Machine-learning estimates, not calculations

1. Ir(111) on Sn-ended CaSnO3(010) (orthorhombic perovskite structure): ML-r2SCAN+rVV10 (remark: this method failed a lab check: a work of adhesion's change between two substrates) work of separation 2.04 J/m^2
2. cubic TaN(100)/hexagonal Sr(10-10) stack: ML-r2SCAN+rVV10 work of separation 1.41 J/m^2
3. face-centered cubic Ag(111)/tetragonal Bi<sub>2</sub>O<sub>2</sub>Se(101) stack: ML-r2SCAN+rVV10 (remark: this method failed a lab check: work of separation) work of separation 0.68 J/m^2
4. α-Zn<sub>2</sub>SiO<sub>4</sub>(11-20)/wurtzite-stannite Cu<sub>2</sub>MgSiSe<sub>4</sub>(010) stack: ML-r2SCAN+rVV10 work of separation 0.49 J/m^2
5. R-3m MoB2(10-14) on Fm-3m TiC(100): ML-r2SCAN+rVV10 work of separation 2.93 J/m^2
6. hexagonal Nb<sub>2</sub>GaC(0001)/rhombohedral MoB<sub>2</sub>(10-14) stack: ML-r2SCAN+rVV10 work of separation 5.06 J/m^2
7. hexagonal Ni<sub>3</sub>N(0001)/cubic LaPb<sub>3</sub>(111) stack: ML-r2SCAN+rVV10 work of separation 2.69 J/m^2
8. trigonal Ti<sub>2</sub>O(10-10)/monoclinic LaNbO<sub>4</sub>(010) stack: ML-r2SCAN+rVV10 (remark: this method failed a lab check: work of separation) work of separation 2.25 J/m^2
9. C2/m NbSb2(001) on P63/mmc PtSn(10-10): ML-r2SCAN+rVV10 work of separation 2 J/m^2
10. tetragonal ZrO<sub>2</sub>(001)/orthorhombic BiInO<sub>3</sub>(110) stack: ML-r2SCAN+rVV10 work of separation 1.06 J/m^2
11. body-centered tetragonal In(001)/rhombohedral LaCuO<sub>3</sub>(01-12) stack: ML-r2SCAN+rVV10 work of separation 3.36 J/m^2
12. hexagonal Zr(0001)/hexagonal SrAg<sub>5</sub>(0001) stack: ML-r2SCAN+rVV10 work of separation 2.86 J/m^2
13. Fm-3m Pt(110) on Pa-3 RuS2(100): ML-r2SCAN+rVV10 (remark: this method failed a lab check: work of separation) work of separation 2.54 J/m^2
14. cubic LaZn(110)/orthorhombic K<sub>2</sub>Se<sub>3</sub>(100) stack: ML-r2SCAN+rVV10 (remark: this method failed a lab check: work of separation) work of separation 1.8 J/m^2
15. Al(111)/TaN-terminated TaN(0001) (ε-TaN type) stack: ML-r2SCAN+rVV10 (remark: this method has passed no lab check, and failed one on pairs that react) work of separation 2.25 J/m^2
16. delafossite PtCoO<sub>2</sub>(01-12)/β-Ta<sub>2</sub>N(10-10) stack: ML-r2SCAN+rVV10 work of separation 3.3 J/m^2
17. kagome CoSn(20-21)/cubic BaTe(100) stack: ML-r2SCAN+rVV10 (remark: this method failed a lab check: work of separation) work of separation 0.71 J/m^2
18. cubic LaPb<sub>3</sub>(100)/tetragonal Ti<sub>5</sub>Se<sub>4</sub>(110) stack: ML-r2SCAN+rVV10 work of separation 1.04 J/m^2
19. L12 CuAu<sub>3</sub>(110)/1:2 ordered perovskite Ba<sub>3</sub>MgNb<sub>2</sub>O<sub>9</sub>(11-20) stack: ML-r2SCAN+rVV10 (remark: this method failed a lab check: work of separation) work of separation 1.21 J/m^2
20. cubic LuRh<sub>2</sub>(100)/tetragonal Nb<sub>3</sub>Si(100) stack: ML-r2SCAN+rVV10 work of separation 4.58 J/m^2
21. Pb(001)/valentinite-type Sb<sub>2</sub>O<sub>3</sub>(100) stack: ML-r2SCAN+rVV10 (remark: this method failed a lab check: a work of adhesion's change between two substrates) work of separation 0.22 J/m^2
22. rhombohedral NaTmS<sub>2</sub>(0001)/trigonal SrMg<sub>2</sub>As<sub>2</sub>(0001) stack: ML-r2SCAN+rVV10 work of separation 0.6 J/m^2
23. tetragonal HfH<sub>2</sub>(101)/tetragonal Nb<sub>4</sub>O<sub>5</sub>(100) stack: ML-r2SCAN+rVV10 work of separation 2.57 J/m^2
24. cubic Yb(111)/α-W(100) stack: ML-r2SCAN+rVV10 work of separation 2.65 J/m^2
25. face-centered cubic Ag(110)/trigonal Ag<sub>2</sub>F(01-11) stack: ML-r2SCAN+rVV10 work of separation 1.62 J/m^2
26. Im-3m Nb(100) on P42/mnm MgF2(101): ML-r2SCAN+rVV10 (remark: this method failed a lab check: work of separation) work of separation 0.85 J/m^2
27. Rh(111)/C(0001) (graphite type) stack: ML-r2SCAN+rVV10 (remark: this method failed its lab check) work of separation 0.83 J/m^2
28. orthorhombic SrZrO<sub>3</sub>(010)/tetragonal Cu<sub>2</sub>CdSnS<sub>4</sub>(001) stack: ML-r2SCAN+rVV10 work of separation 0.89 J/m^2
29. P21/c Ca3WO6(10-1) on P4mm BaTiO3(110): ML-r2SCAN+rVV10 work of separation 2.45 J/m^2
30. P-3m1 PtSe2(0001) on Cmcm KCuO2(110): ML-r2SCAN+rVV10 (remark: this method failed a lab check: work of separation) work of separation 0.27 J/m^2
31. α-Al(100)/cubic BN(100) stack: ML-r2SCAN+rVV10 (remark: this method failed a lab check: work of separation) work of separation 2.69 J/m^2
32. Fm-3m LaS(100) on Fm-3m Li2S(110): ML-r2SCAN+rVV10 (remark: this method failed a lab check: work of separation) work of separation 0.54 J/m^2